At the ML-DFT-HSE06 level, ZnGa$_{3}$ON$_{3}$ in P3m1 shows a predicted energy gap of 2.45 eV.